Estimates, from a fitted model

Table. ML-estimated formation enthalpy [eV/atom].
CoGeNi is -0.24
Na3Mo10S30 is -0.65
Fe2Nd2O11P2 is -2.81
Nd3Zn22 is -0.29
FeGa12 is -0.10
CeRe12 (I4/mmm) is -0.01
CdCsI3 is -1.18
AlBa3N3 is -0.93
Al2CoO6Sn is -2.56
MoN2 is -0.25
Cr8Hf2Se13 is -0.88
HgNdPt2 is -0.77
GaI (P42/ncm) is -0.42
BiS0.9Se0.1I is -0.40
Sn5Zn4 is -0.03
Ta0.92Re0.08 is -0.07